TiV$_{4}$Ru$_{5}$ (space group P4/mmm) by ML-DFT (r2SCAN) -> room-temperature resistivity 44.5 μΩ cm